All results below come from a machine-learned surrogate that estimates what the named method would give; none is a calculation or measurement. Some random noise has been added.

With exchange and correlation described by surrogate HSE06, the binding energy (energy released when two neutral defects form a neutral pair) for an adsorbed vanadium atom with Y substituting for W as its nearest neighbour in single-layer WS2 is 2.8 eV.
Turning to the (Sb(O) + Pt(i)) complex in rhombohedral perovskite lanthanum aluminum oxide, the surrogate HSE06 binding energy (positive if they attract) (between neutral defects) amounts to 3.9 eV.
The surrogate HSE06 value of the E_b for neutral defects (positive if bound) for the complex formed by substitutional germanium on the zirconium site and substitutional sodium on the zirconium site in baddeleyite (ZrO₂) is about 0.08 eV.
The surrogate HSE06 result for the pair binding energy for neutral defects (> 0 is attractive) of the Mn-Sc pair (Mnᵢ–Scᵢ) in zinc-blende ZnTe is 0.9 eV.
Next is substitutional Ti on the Mo site with an extra Mo atom on the monolayer as its nearest neighbour in single-layer MoSe2, where surrogate HSE06 puts the pair stabilization energy (energy saved by combining two neutral defects into a neutral complex) at 1.7 eV.
Density functional theory with surrogate HSE06 puts the association energy for neutral pair from neutral constituents (positive = bound) for the complex formed by the Mo interstitial and the Na interstitial in tetragonal O₃SrTi at about 0.93 eV.
With surrogate HSE06, the Eb for neutral defects (energy cost of separating the pair) for a vacancy of N next to Cu on B's site in BN (F-43m) is about 6.5 eV.
The surrogate HSE06 result for the complex binding energy (neutral pair from neutral constituents, positive if bound) of the v_Te-Pdᵢ complex in CdTe is about 1.8 eV.
The surrogate HSE06 result for the E_b (positive means attraction) for neutral pair from neutral constituents of H on O's site next to interstitial Pd in bixbyite In2O3 (Ia-3) is 2.41 eV.
The surrogate HSE06 result for the association energy (neutral pair from neutral constituents, positive if bound) of a Ru-for-Ga substitution adjacent to an As vacancy defect in zinc-blende AsGa is 0.9 eV.
[surrogate HSE06] The binding energy (positive if they attract) (between neutral defects) for Ti in an interstitial position paired with a P dopant on a N site (Tiᵢ–P_N) in h-BN (P6₃/mmc, no. 194) is 1.2 eV.
In the case of S on O's site next to Si on O's site in rhombohedral LaAlO3 (R-3c), the binding energy for neutral pair from neutral constituents (energy released on pairing) from surrogate HSE06 is 0.82 eV.
[surrogate HSE06] The binding energy E_b (neutral defects, isolated defects minus complex) for a S–Bi defect pair (S_{As}–Bi_{As}) in cubic GaAs is 0.5 eV.
For the binding energy of the complex for neutral defects (> 0 is attractive) of interstitial sulfur paired with a tellurium atom occupying a carbon lattice site (S(i)–Te(C)) in 3C-SiC (F-43m), surrogate HSE06 yields 2.0 eV.
[surrogate HSE06] The binding energy (positive if they attract) (between neutral defects) for a Te substitutional on As adjacent to interstitial Na in cubic boron arsenide is 0.29 eV.
We consider a nearest-neighbor Nb_i–Ti_i pair in rutile GeO2, for which the surrogate HSE06 binding energy (positive means attraction) for neutral defects is 0.10 eV.
The binding energy (positive if they attract) (between neutral defects) that surrogate HSE06 assigns to Re on Zn's site next to interstitial Li in ZnTe (F-43m) is 0.8 eV.
